At the ML-r2SCAN+rVV10 level, bilayer LuAgP₂Se₆ (remark: this method failed a lab check) shows an energy per unit area required to separate the layers of 0.256 J/m2.
At the ML-r2SCAN+rVV10 level, bilayer BiSe2 (remark: this method failed a lab check) shows an energy per unit area required to separate the layers of 0.338 J/m2.
At the ML-r2SCAN+rVV10 level, bilayer Zr₅Ga₂Se₄ (remark: this method failed a lab check) shows an energy per unit area required to separate the layers of 0.409 J/m2.
At the ML-r2SCAN+rVV10 level, bilayer V₂Te₃ (remark: this method failed a lab check) shows an energy per unit area required to separate the layers of 0.343 J/m2.
According to ML-r2SCAN+rVV10, 2L-Ga₂GeI₂ (SG 166) (remark: this method failed a lab check) has an energy per unit area required to separate the layers of 0.222 J/m2.
At the ML-r2SCAN+rVV10 level, bilayer NbSeS (remark: this method failed a lab check) shows an energy per unit area required to separate the layers of 0.370 J/m2.
According to ML-r2SCAN+rVV10, bilayer TiNbTe4 (remark: this method failed a lab check) has an energy per unit area required to separate the layers of 0.371 J/m2.
At the ML-r2SCAN+rVV10 level, bilayer GaGeTe (remark: this method failed a lab check) shows an energy per unit area required to separate the layers of 0.251 J/m2.
According to ML-r2SCAN+rVV10, bilayer CuBr(OH) (remark: this method failed a lab check) has an energy per unit area required to separate the layers of 0.389 J/m2.
According to ML-r2SCAN+rVV10, bilayer FeTe (remark: this method failed a lab check) has an energy per unit area required to separate the layers of 0.324 J/m2.
According to ML-r2SCAN+rVV10, bilayer Fe₃S₄ (remark: this method failed a lab check) has an energy per unit area required to separate the layers of 0.381 J/m2.